ML-r2SCAN meta-GGA gives amorphous 87Y2O3–13Bi2O3 (mol%) (remark: a learned potential made the glass) a static dielectric constant of 19.7.